Rough figures, taken from calculations and perturbed at random.

At the approximate r2SCAN+rVV10 with HSE06 band edges level, the conduction band offset (LaOCl relative to CH) for the LaOCl/CH vdW heterojunction is -1.31 eV.
Approximate r2SCAN+rVV10 predicts the ideal work of separation (W_sep) for F-43m BeS(111)B on P21/m V2O5(001) to be about 1.10 J m⁻².
The approximate HSE06 (0/1-) defect level above the top of the valence band for Si on Ga's site next to a vacancy of As in zinc-blende GaAs (F-43m) (remark: Si_Ga–v_As(-1) can rearrange into a lower defect; Si_Ga–v_As can rearrange into a lower defect) is 1.1 eV.
The entry for the InAs/GaSb(001) heterostructure with an interfacial Ga atom replaced by B (1.33×10¹⁴ per cm²) records the approximate HSE06 segregation energy E_seg from the GaSb interior as about -0.07 eV.
For a F–vacancy defect pair (F_S–V_S) in 2H-MoS₂ (No. 194) (remark: F_S–v_S(+1) has its parts in two layers), the (1+/0) defect level below the bottom of the conduction band expected from approximate HSE06 is 0.9 eV.
Approximate r2SCAN puts the max. E_TS over solute jumps for migration of the Cu_Ni–V_Ni pair in fluorite-type NiSi₂ (remark: In r2SCAN the search met a form with two or more host atoms on other elements' sites, 2.9 eV under the path's top) at about 3.06 eV.
For reference, the approximate HSE06 E_m along [0 1 0] for As diffusing interstitially in θ-Al₂O₃ (singly negative) is about 0.5 eV.
We report the approximate r2SCAN+rVV10 with HSE06 band edges conduction band offset (ZrO₂ relative to BaSb₂O₆) for a cubic ZrO₂(110)/trigonal BaSb₂O₆(101̄2) heterostructure as about 1.16 eV.
Estimated migration energy (E_m) for three-dimensional transport for H migration by the interstitial mechanism in Sc2O3 (Ia-3, bixbyite, charge +1) (approximate r2SCAN): 0.87 eV.
The approximate HSE06 functional places the energy at the Ge site in bulk Si₀.₇₅Ge₀.₂₅ relative to the main interface site for substitutional Bi on Ge or Si sites at the Si₀.₇₅Ge₀.₂₅/Si(001) interface (1.69×10¹⁴ per cm²) (remark: the alloy is an ordered stand-in) at about 0.0 eV.
Going by approximate r2SCAN, the band offset shift (In₀.₅Al₀.₅As − InP) for Sb in place of As or P at the interface of In0.5Al0.5As on InP(001) (0.72×10¹⁴ per cm²) should be 0.02 eV.
As for PtSeS on PtSTe (remark: this method failed a lab check: barrier for holes), the valence band offset (PtSTe relative to PtSeS) with approximate r2SCAN+rVV10 with HSE06 band edges comes out at about 1.1 eV.
The short answer is that the approximate HSE06 pairing energy (neutral defects, positive means attraction) for N on O's site next to a vacancy of Cu in Cu2O (Pn-3m) (remark: the host may rearrange around v_Cu(0)) is -0.1 eV.
Estimated (3+/2+) defect level above the top of the valence band for Ti on Hf's site next to interstitial N in monoclinic HfO2 (P21/c) (remark: Ti_Hf–N_i can rearrange into a lower defect) (approximate HSE06): 1.47 eV.
Our approximate HSE06 estimate of the pairing energy (neutral defects, positive means attraction) for a Si–vacancy defect pair (Si_Ge–V_Ge) in tetragonal GeO₂ (remark: the host may rearrange around Si_Ge–v_Ge(0); Si_Ge–v_Ge can rearrange into a lower defect; v_Ge(0) can rearrange into a lower defect; the host may rearrange around v_Ge(0); v_Ge can rearrange into a lower defect) is 0.31 eV.
In the approximate HSE06 description of migration of the Sc_Zn–V_Zn pair in zinc-blende ZnS (singly negative), the max. E_TS over solute jumps is 0.8 eV.
